Machine-learning estimates, not calculations

- IGZO in P2/m, complex formed by a Mg substitutional on In and a Cd substitutional on Zn, atomically ordered alloy: ML-predicted HSE (remark: shallow levels aren't counted) trap level E_t − E_v (+/0) 0.21 eV
- 4H-silicon carbide in P6_3mc, complex formed by a Cl substitutional on C and a Cd substitutional on Si: ML-predicted HSE (remark: shallow levels aren't counted) trap level E_t − E_v (0/-) 2.8 eV
- sinoite (disilicon dinitride oxide), complex formed by the Be interstitial and antisite Si on the N sublattice: ML-HSE (remark: shallow levels aren't counted) trap level E_t − E_v (+/-) 4.99 eV
- θ-alumina in C2/m, complex formed by a Zn substitutional on Al and a P substitutional on O: estimated HSE (remark: shallow levels aren't counted) trap level E_t − E_v (2+/0) 2.18 eV
- cubic yttrium oxide, complex formed by a Sr substitutional on Y and a Be substitutional on Y: ML-HSE (remark: shallow levels aren't counted) trap level E_t − E_v (+/0) 0.8 eV
- wurtzite ZnO in P63mc, Ge on Zn's site next to a vacancy of Zn: estimated HSE (remark: shallow levels aren't counted) trap level E_t − E_v (+/0) 0.44 eV
- zinc blende boron nitride, complex formed by a vacant B site and a Zr substitutional on B: surrogate HSE (remark: shallow levels aren't counted) trap level E_t − E_v (0/-) 2.56 eV
- hafnon (hafnium silicate), complex formed by the H interstitial and a Re substitutional on Hf: estimated HSE (remark: shallow levels aren't counted) trap level E_t − E_v (3+/2+) 1.9 eV